ML-r²SCAN predicts that Y6GeSi2 (Immm, #71) has a plasma frequency of 1.42 eV.

ML-r²SCAN gives Ca2Co5B4 (Fmmm, #69) a plasma frequency of 2.73 eV.

ML-r²SCAN predicts that Ti3Mn4Zn3Ga6Fe6 (P4/mmm, #123) has a plasma frequency of 3.07 eV.

ML-r²SCAN gives ZrCu7In5 (Imm2) a plasma frequency of 4.17 eV.

ML-r²SCAN gives Hf6SiBi2 (P-62m) a plasma frequency of 1.84 eV.

ML-r²SCAN predicts that Cu2MgMnTe4 (I-42m) has a plasma frequency of 2.76 eV.

ML-r²SCAN predicts that ordered Ta0.5Nb1.5P (Pmc21, #26) has a plasma frequency of 2.48 eV.

ML-r²SCAN predicts that BaAu2Ga (Pmma, #51) has a plasma frequency of 4.17 eV.

ML-r²SCAN predicts that Ba8Ag2Ga (C2/m, #12) has a plasma frequency of 1.43 eV.

ML-r2SCAN+rVV10 predicts that NiSn2Te3 (P21/m) has a plasma frequency of 2.63 eV.

ML-r²SCAN predicts that ZnAl2 (P4/nmm, #129) has a plasma frequency of 9.91 eV.

ML-r²SCAN predicts that MoAl4C3 (R3m, #160) has a plasma frequency of 2.63 eV.